Machine-learning estimates (not first-principles results):

compound, symmetry, system, method, result
Pd4Cr, #87, -, ML-r2SCAN, G 59 GPa
Ru2YGeAs, #107, -, ML-HSE06, predicted band gap 0.00 eV
CdAg2GeTe2S2, #5, (201) slab, ML-r²SCAN+rVV10, γ_surf 0.44 J/m^2
silver sulphate (Ag2SO4), #1, -, ML-HSE06, predicted band gap 2.98 eV